Approximate values: calculated results with some random noise added.

What does approximate r2SCAN meta-GGA give for the lowest energy found relative to the nearest pair (charge 0, 4.01 Å apart) of the (F_{O}–Al_{Si}) defect complex in ZrSiO₄ (I4₁/amd)? 0.59 eV.
With the approximate r²SCAN with HSE06 band edges functional, the hole barrier for TaRh₃ on a c-BN (110) substrate (remark: this method failed its lab check) works out to 2.4 eV.
With the approximate r2SCAN meta-GGA functional, the transition level above valence band (+1/0) for the (Ti_{Al}–C_{O}) defect complex in alpha-Al₂O₃ (R3̄c) works out to 1.06 eV.
At the approximate HSE06 hybrid DFT level, the metastable transition level above valence band (-1/-2) for Ti on Hf's site next to interstitial O in monoclinic HfO2 (P21/c) is 2.05 eV.
Evaluating the unrelaxed work of separation for In3Al on amorphous SiO2 (remark: a learned potential made the glass) with approximate r2SCAN meta-GGA gives about 0.28 J/m².
Within approximate HSE06 hybrid DFT, the shift of the band offsets (Ge less Si) for the Ge/Si(110) heterostructure with an interfacial Ge or Si atom replaced by Sn (2D concentration of 1.59×10¹⁴ atoms per cm²) comes to about -0.01 eV.
Approximate r2SCAN meta-GGA predicts the migration barrier (in all three dimensions) for S migration by the vacancy mechanism in LaAlO3 (R-3c, rhombohedral, on O's site, paired with a vacancy of O, charge +2) to be 1.51 eV.
